All results below come from a machine-learned surrogate that estimates what the named method would give; none is a calculation or measurement. Some random noise has been added.

The ML-estimated DFT (r2SCAN) prediction for the segregation energy of Ge at a site normally held by Si at the erbium bismuthide/silicon (111) interface (remark: an idealized interface) is -0.4 eV.
The entry for the tantalum (110)/Fe2P-type palladium silicide (10-11) junction incorporating S at a coverage of 1.00 ML (remark: this method has passed no lab check, and failed one on pairs that react) records the ML-estimated r2SCAN+rVV10 relaxed adhesion energy (work per area to split the interface, minimized over which surface keeps the impurity) as about 0.85 J m-2.
The value we adopt for the ML-estimated r2SCAN+rVV10 interfacial work of separation of molybdenum (110) bonded to hafnium oxide (101) (tetragonal zirconia type) with H at 0.11 monolayer coverage in between (remark: this method failed a lab check: a work of adhesion's change between two substrates) is 1.9 J m-2.
The bulk-to-interface transfer energy (dopant energy at the best interface site minus that in the semiconductor) that ML-estimated DFT (r2SCAN) assigns to the Ta_i defect at the boundary between silicon (111) and a film of calcium digermanide (remark: an idealized interface) is -0.4 eV.
ML-estimated r2SCAN+rVV10 puts the impurity-modified work of separation for an overlayer of lead (111) on rock salt-type sodium chloride (110) with 2.7 O atoms per square nanometre at the buried interface (remark: this method failed a lab check: a work of adhesion's change between two substrates) at about 0.5 J m-2.
We consider a nickel substitutional on cadmium complexed with the zinc interstitial in zincblende cadmium telluride (F-43m, No. 216), for which the ML-estimated hybrid DFT (HSE06) E_bind (energy released on pairing) for neutral defects is about 1.5 eV.
The short answer is that the ML-estimated hybrid DFT (HSE06) E_bind (positive means attraction) for neutral pair from neutral constituents for the Bi_N–Cuᵢ complex in GaN is 0.87 eV.
ML-estimated hybrid DFT (HSE06) predicts the trapping energy (energy released when the neutral cluster binds one more neutral interstitial) for diamond-cubic Ge containing the Ru interstitial attached to the vacancy-centred Si2V cluster to be about 5.1 eV.
Question: For the BeP2V complex in diamond cubic Si (No. 227), what is the total neutral-cluster binding energy in ML-estimated hybrid DFT (HSE06)? Answer: 4.8 eV.
Checked the ML-estimated hybrid DFT (HSE06) binding energy (positive if they attract) (between neutral defects) for the As_O–Na_i center in monoclinic InGaZnO4 (P2/m, chemically ordered alloy) and got 1.4 eV.
Note on a single vanadium interstitial at the junction of barium and silicon (001) (remark: an idealized interface): energy of segregation (dopant at the optimal interface site minus dopant in the semiconductor) with ML-estimated DFT (r2SCAN) is -1.1 eV.
With ML-estimated DFT (r2SCAN), the interfacial dopant segregation energy for C substituting for Si at the interface that silicon (110) forms with gadolinium disilicide (remark: an idealized interface) is -1.4 eV.
In the ML-estimated hybrid DFT (HSE06) description of a defect pair in single-layer molybdenum disulfide with Mg occupying one Mo site next to an adsorbed Na atom, the neutral-state binding energy is about 2.1 eV.
